Calculated results with some random noise added

compound; space group; system; functional; remark; result
Al2O3; -; Ar in interstitial configuration with charge 0, corundum; approximate r2SCAN; The lowest form's or the saddle's largest moves, in the smaller cell and then in HSE06, add up to over 0.8 Å, so HSE06's value is less sure; migration barrier (within the (0 0 1) plane) 0.86 eV
bulk 2H-MoS2; -; complex of chlorine replacing a sulfur atom and fluorine on the sulfur site; approximate HSE06; -; fixed-charge binding energy (q = 0) 0.12 eV
monoclinic HfO2; -; nearest-neighbour pair of Si at a site normally held by Hf and W at a site normally held by Hf; approximate HSE06; some electrons of Si_Hf–W_Hf(-3) may be the host's own; transition level above valence band (-2/-3) 5.55 eV
cuprite Cu2O; -; nearest-neighbour pair of Mg occupying one Cu site and a vacancy on the O sublattice; approximate HSE06; Mg_Cu–v_O(0) has rearranged away from the named sites; binding energy of the pair in charge state 0 0.45 eV
SiC; -; interstitially diffusing F in the -1 charge state, 4H; approximate HSE06; -; activation energy for migration (within the (0 0 1) plane) 2.83 eV
Si3N4; P63/m; migration of interstitial Zn, β-phase, charge +2; approximate r2SCAN; The lowest form's or the saddle's largest moves, in the smaller cell and then in HSE06, add up to over 0.8 Å, so HSE06's value is less sure; hopping barrier for long-range diffusion (along [0 0 1]) 0.25 eV
zircon-type ZrSiO4; -; nearest-neighbor pair of the zirconium vacancy and a F_O substitution; approximate HSE06; the host may rearrange around F_O–v_Zr(+1); charge transition level (+1/-1) below the conduction band minimum 5.01 eV
wurtzite GaN; -; one H atom in an interstitial position in the first coordination shell of a vacancy on the Ga sublattice; approximate HSE06; -; -1/-2 transition level relative to the CBM (downward) 1.79 eV
2H-AlN; -; nearest-neighbour configuration of Li at a site normally held by Al and Sc occupying one Al site; approximate HSE06; -; complex binding energy, Li_Al(+1) + Sc_Al(0) → Li_Al–Sc_Al(+1) 0.02 eV
β-Ga2O3; -; S atom occupying an O site beside a Mg atom occupying a Ga site; approximate HSE06; "Mg_Ga–S_O(+5) has rearranged away from the named sites; Mg_Ga–S_O(+5) may not be converged; S_O(+4) may not be converged; the host may rearrange around S_O(+4)"; energy released by the reaction Mg_Ga(+1) + S_O(+4) → Mg_Ga–S_O(+5) 3.78 eV
C; -; interstitial Ge atoms carrying total charge 0, diamond-cubic, unpaired electrons: 2; approximate r2SCAN; "If the spin changes on the way, to 0 unpaired electrons, the barrier in r2SCAN could be as low as 7.22 eV, or lower if opposite spins part; If the spin changes on the way, to 0 unpaired electrons, the barrier in HSE06 could be as low as 7.20 eV, or lower if opposite spins part"; migration barrier (in all three dimensions) 8.43 eV
zincblende indium phosphide; -; interstitial vanadium diffusion, 3+ charge state, unpaired electrons: 2; approximate DFT-r2SCAN; The program warned of excitonic_instability at the lowest form or on the highest hop, so an electronic state may not be the lowest; migration barrier in all three dimensions 1.3 eV